These calculated values have been blurred a little, so none is exact

[approximate HSE06 hybrid DFT] monoclinic HfO2, Ta on the Hf site next to N on the O site (Ta_{Hf}–N_{O}) (remark: the host may rearrange around N_O–Ta_Hf(+5)): (+3/+5) level relative to the valence band maximum = 1.04 eV